# Output of a DFT surrogate (not simulated directly)

With ML-DFT-r2SCAN, we obtain for the ZrNbCF (11-20) surface (space group R3m) a surface energy of 1.69 J/m2.
Calculations on amorphous Si73La22Al5 oxide with ML-r²SCAN+rVV10 (remark: a learned potential made the glass) yield a mass density (ρ) of 3.33 g/cm3.